Q: What does ML-r2SCAN give for Sr₄CeTh₃Sb₈ [R3̄m, rhombohedral]?
A: The bandgap (r2SCAN, SOC not included) is 0.43 eV.

Q: What does ML-r2SCAN give for C₁₀H₁₁NO₈Zn [P2₁, monoclinic]?
A: The bandgap (r2SCAN, SOC not included) is 2.70 eV.

Q: What does ML-r2SCAN give for Tl₂PbHgCl₆ [R3, rhombohedral]?
A: The bandgap (r2SCAN, SOC not included) is 2.47 eV.

Q: What does ML-r2SCAN give for Sr₄BiAsBr₂ [P2/m, monoclinic]?
A: The bandgap (r2SCAN, SOC not included) is 1.15 eV.

Q: What does ML-r2SCAN give for C8H12N6O6 [P3]?
A: The bandgap (r2SCAN, SOC not included) is 3.45 eV.

Q: What does ML-r2SCAN give for Ge₁₅H₁₅Br₂Cu₂P₃O₃ [P1̄, triclinic]?
A: The bandgap (r2SCAN, SOC not included) is 1.64 eV.

Q: What does ML-r2SCAN give for Cu₂MgSiO₂S₂ [Fmm2, orthorhombic]?
A: The bandgap (r2SCAN, SOC not included) is 1.84 eV.

Q: What does ML-r2SCAN give for B₁₂H₈ClPO₅S [P1̄, triclinic]?
A: The bandgap (r2SCAN, SOC not included) is 3.56 eV.

Task: estimate the ML-r2SCAN result for NaC4AsN4F2 [Pbcm].
Answer: bandgap (r2SCAN, SOC not included) 4.85 eV

Q: What does ML-r2SCAN give for Mg2TaN3 [Cmc21]?
A: The bandgap (r2SCAN, SOC not included) is 3.49 eV.

Task: estimate the ML-r2SCAN result for GdYbS3 [Cmcm].
Answer: bandgap (r2SCAN, SOC not included) 0.19 eV

Q: What does ML-r2SCAN give for NbO(PO₄) (niobium oxide phosphate) [P1̄, triclinic]?
A: The bandgap (r2SCAN, SOC not included) is 3.33 eV.

Task: estimate the ML-r2SCAN result for PbSiO₃ (lead(II) metasilicate) [R3̄, rhombohedral].
Answer: bandgap (r2SCAN, SOC not included) 3.35 eV

Task: estimate the ML-r2SCAN result for S₁₀H₂₄F₂GeAs₂ [P1, triclinic].
Answer: bandgap (r2SCAN, SOC not included) 3.32 eV

Q: What does ML-r2SCAN give for Si3H38C21Se2N4Cl6 [P1]?
A: The bandgap (r2SCAN, SOC not included) is 2.65 eV.

Q: What does ML-r2SCAN give for SrAl₃B₃C₅ [P2₁/c, monoclinic]?
A: The bandgap (r2SCAN, SOC not included) is 1.00 eV.

Q: What does ML-r2SCAN give for Cs₅In(Sb₂Se₆)₂ [P4₂/m, tetragonal]?
A: The bandgap (r2SCAN, SOC not included) is 1.69 eV.

Q: What does ML-r2SCAN give for K₂MgZnP₂ [Ibam, orthorhombic]?
A: The bandgap (r2SCAN, SOC not included) is 1.82 eV.

Q: What does ML-r2SCAN give for MgTaCdIrS₆ [Cm, monoclinic]?
A: The bandgap (r2SCAN, SOC not included) is 0.86 eV.

Q: What does ML-r2SCAN give for AgAl₅Se₈ [P4̄2m, tetragonal]?
A: The bandgap (r2SCAN, SOC not included) is 1.83 eV.

Task: estimate the ML-r2SCAN result for Sr4Cu3O9 [P1].
Answer: bandgap (r2SCAN, SOC not included) 0.56 eV

Q: What does ML-r2SCAN give for LiSr₂CuP₂ [P6̄m2, hexagonal]?
A: The bandgap (r2SCAN, SOC not included) is 0.72 eV.

Q: What does ML-r2SCAN give for BaGaInS4 [P4/nbm]?
A: The bandgap (r2SCAN, SOC not included) is 2.69 eV.

Task: estimate the ML-r2SCAN result for Ba3YPb2I4Cl10 [C2/c].
Answer: bandgap (r2SCAN, SOC not included) 0.82 eV